Surrogate-model predictions

[ML-predicted r2SCAN meta-GGA] SiC [F-43m], Fe_i migration, 3C, triply positive: migration barrier = 2.91 eV